Estimates, from a fitted model

Columns: ML-estimated band gap [electron volts]; ML-estimated polycrystalline bulk modulus [GPa]; ML-estimated rigidity modulus [GPa]; ML-estimated ion-clamped dielectric constant; ML-estimated Debye characteristic temperature [K]
MgO6SSb2 | 4.12 34 20 3.51 290
SnBr1.85Cl0.15 | 3.29 20 8 5.6 132
Cu4O13Yb6 | 2.58 140 57 5.3 363
YCd3As3 | 0.57 58 30 13.2 237
Li1.8Na0.2CO3 | 6.81 40 25 2.33 515
P63/mmc In0.75As0.25Se | 1.22 35 15 8.3 183
K4SiTe3 | 2.33 14 7.3 4.34 151
Bi3Br0.5O0.5S4 | 1.10 39 21 11.8 180
Lu0.97Y0.03AgSe2 | 1.82 58 24 7.4 195
As2O9Te2 | 3.93 48 31 3.92 327
Bi2CClN3 | 2.21 47 23 6.5 214
Ge0.2Te0.2Fe0.8S0.8 | 0.82 55 30 13.0 286
Cu2Ge2MgO7 | 2.97 110 51 3.47 471
SnS0.63Se0.37 | 1.00 37 21 14.5 207
O4SZr | 5.25 65 34 3.33 397
Cu2GeS16Se3Zn16 | 2.50 72 31 5.6 322
O4S3Y4 | 2.79 100 45 5.4 383
MgSe0.95S0.05 | 4.46 64 42 5.8 370
Cs4In9 | 0.45 20 11 21.7 139
Cu2ZnSn0.11Ge0.89S4 | 2.04 80 34 6.9 342
AgH4NaSe6W | 2.04 17 7.4 5.4 152
Ag2Ba2F11Sb | 4.31 44 17 2.20 237
Ca2F2O3Ti | 3.50 90 43 3.32 471
Cd2Cl11Co2Rb2Tl | 3.34 19 9 3.09 173